Ru(11-20)/1L-PtSe2 junction; ML-r²SCAN+rVV10; unrelaxed work of separation W_sep 3.88 J m-2
monolayer Bi2Te3 on Au(110); ML-r²SCAN+rVV10; unrelaxed work of separation W_sep 0.90 J m-2
NbC(100)/1L-ZrS2 junction; ML-r²SCAN+rVV10; unrelaxed work of separation W_sep 1.06 J m-2
Tl(0001)/1L-MoSi2N4 junction; ML-r²SCAN+rVV10; unrelaxed work of separation W_sep 0.33 J m-2
Ir(110)/1L-PtS2 junction; ML-r²SCAN+rVV10; unrelaxed work of separation W_sep 2.30 J m-2
Pb(100)/1L-Bi2Te3 junction; ML-r²SCAN+rVV10; unrelaxed work of separation W_sep 0.39 J m-2
NiAl(110)/1L-WS2 junction; ML-r²SCAN+rVV10; unrelaxed work of separation W_sep 0.58 J m-2
Ni(111)/1L-PdSe2 junction; ML-r²SCAN+rVV10; unrelaxed work of separation W_sep 2.60 J m-2
NbS2/1L-MoS2 junction; ML-r²SCAN+rVV10; unrelaxed work of separation W_sep 0.32 J m-2
NbS2/1L-PtS2 junction; ML-r²SCAN+rVV10; unrelaxed work of separation W_sep 0.29 J m-2
monolayer HfS2 on In(001); ML-r²SCAN+rVV10; unrelaxed work of separation W_sep 0.45 J m-2
Ni(100)/1L-WSSe (S side down) junction; ML-r²SCAN+rVV10; unrelaxed work of separation W_sep 1.52 J m-2